Output of a DFT surrogate (not calculations)

We ran ML-DFT-r2SCAN on A-site-ordered spinel Cr4CuInS8 and found that its electronic contribution to the dielectric constant from r2SCAN is 9.3. When CaHg3Ti4O12 (Im-3) is calculated with ML-DFT-r2SCAN, the high-frequency dielectric constant is 7.13.